crystal; space group; system; theory; remark; result
amorphous Al43Si30Zr27 oxide; -; -; ML-r2SCAN+rVV10; a learned potential made the glass; Young modulus 111 GPa
Ta4C3; I-43m; -; ML-r2SCAN meta-GGA; -; shear modulus μ 154 GPa
Ca2Ti; C2/m; -; ML-r2SCAN+rVV10; -; predicted bandgap energy 0.00 eV
NaTi3Zn12Co21; P4/mmm; -; ML-r2SCAN meta-GGA; -; ΔEf -0.04 eV/atom
Al15Sb13Te72 glass (at.%); -; -; an ML model of a learned potential; -; ρ 5.46 g/cc
Al0.61Si0.39O0.567N0.752 glass; -; -; ML-r2SCAN+rVV10; a learned potential made the glass; formation energy relative to the pure elements -1.99 eV/atom
Ta(110) on a Ta-terminated tungsten carbide-structured TaN(10−12) substrate; -; -; ML-r2SCAN+rVV10; this method failed a lab check; interfacial cleavage energy 4.34 J m⁻²
Cr2RhZr6; P-62m; -; ML-r2SCAN+rVV10; -; shear modulus μ 33.4 GPa
fcc Au(111)/hexagonal YGa2(0001) interface; -; -; ML-r2SCAN+rVV10; this method failed a lab check; work of separation (WoS) 3.21 J m⁻²
NbCrN/CdZnTe2(110) stack; -; -; ML-r2SCAN with HSE06 band edges; this method failed a lab check; Schottky barrier height for electrons 0.47 eV
Sn23Si34Te32Se11 glass (at.%); -; -; ML-r2SCAN+rVV10; a learned potential made the glass; ρ 4.73 g/cc
Cu2As5O15; P2/c; -; ML-r2SCAN+U; -; effective mass (holes) 6.8 m₀
Co2Fe5; R-3m; (11-20) slab; ML-RPBE; -; E_ads of CO (RPBE) -1.41 eV
BeCa6SiSb2As9; R3; -; ML-r2SCAN meta-GGA; -; bulk modulus B 46.8 GPa
W2SmKO8; C2/c; -; ML-r2SCAN meta-GGA; 4f levels left out; predicted bandgap energy 4.13 eV
(Al2O3)0.333(ZrO2)0.387(SiO2)0.28 glass; -; -; ML-r2SCAN meta-GGA; a learned potential made the glass; static relative permittivity εr 10.9